Surrogate-model predictions

With surrogate hybrid DFT (HSE06), we obtain for an oxygen antisite on the nitrogen site complexed with oxygen-site chlorine in orthorhombic Si₂N₂O (disilicon dinitride oxide) in #36 a binding energy of the complex (positive means attraction) for (Cl(O)-O(N))²⁺ from Cl(O)⁺ + O(N)⁺ of -0.58 eV.

Calculations on an interstitial sodium atom complexed with a substitutional bismuth dopant in germanium-I with ML-predicted hybrid DFT (HSE06) yield a binding energy of the complex (positive means attraction) for (Bi(Ge)-Naᵢ)⁰ from Bi(Ge)⁺ + Naᵢ⁺ + 2 e⁻ of 0.08 eV.

Calculations on an interstitial lithium atom complexed with nitrogen-site sulfur in β-silicon nitride with ML-hybrid DFT (HSE06) yield a binding energy of the complex (positive means attraction) for Fermi energy at the conduction band edge of 0.76 eV.

With ML-estimated hybrid DFT (HSE06), we obtain for In on Hf's site next to interstitial Mn in monoclinic HfO2 in P21/c a binding energy of the complex (positive means attraction) for (In(Hf)-Mnᵢ)²⁻ from In(Hf)⁻ + Mnᵢ⁻ of 0.04 eV.

Calculations on a missing silicon atom complexed with silicon-site phosphorus in 4H-silicon carbide with surrogate hybrid DFT (HSE06) yield a binding energy of the complex (positive means attraction) for (P(Si)-v(Si))²⁻ from P(Si)⁺ + v(Si)³⁻ of 1.6 eV.

Calculations on an interstitial iron atom complexed with an interstitial beryllium atom in α-aluminium oxide with estimated hybrid DFT (HSE06) yield a binding energy of the complex (positive means attraction) for (Beᵢ-Feᵢ)⁴⁺ from Beᵢ²⁺ + Feᵢ²⁺ of -1.09 eV.

Calculations on Bi on Si's site next to interstitial Fe in diamond cubic Si in Fd-3m with ML-predicted hybrid DFT (HSE06) yield a binding energy of the complex (positive means attraction) for (Bi(Si)-Feᵢ)²⁺ from Bi(Si)⁺ + Feᵢ⁺ of -0.37 eV.

Calculations on cerium-site titanium complexed with cerium-site manganese in cubic cerium(IV) oxide with surrogate hybrid DFT (HSE06) yield a binding energy of the complex (positive means attraction) for (Mn(Ce)-Ti(Ce))⁻ from Mn(Ce)⁻ + Ti(Ce)⁰ of 0.42 eV.

With ML-estimated hybrid DFT (HSE06), we obtain for an interstitial lithium atom complexed with molybdenum-site strontium in 2H-molybdenum(IV) sulfide in #194 a binding energy of the complex (positive means attraction) for Fermi energy at mid-gap of 0.92 eV.

Calculations on P on Si's site next to interstitial Li in zinc-blende SiGe in F-43m (an ordered alloy) with surrogate hybrid DFT (HSE06) yield a binding energy of the complex (positive means attraction) for Fermi energy at the conduction band edge of 0.15 eV.

With estimated hybrid DFT (HSE06), we obtain for a native oxygen interstitial complexed with zirconium-site calcium in baddeleyite (zirconium oxide) a binding energy of the complex (positive means attraction) for neutral pair from neutral constituents of 1.4 eV.

With ML-estimated hybrid DFT (HSE06), we obtain for silicon-site phosphorus complexed with silicon-site germanium in tetragonal HfSiO₄ (hafnium orthosilicate) in #141 a binding energy of the complex (positive means attraction) for Fermi energy at the conduction band edge of -1.84 eV.